{"formula": "a-GeS (atomic ratio Ge:S = 65:35)", "xc": "ML-r2SCAN+D3", "remark": "a learned potential made the glass", "formation energy [eV/atom]": -0.07}
{"formula": "BaMg2ZnGa", "sg": "I4mm", "xc": "ML-r²SCAN", "formation energy from the elements [eV/atom]": -0.27}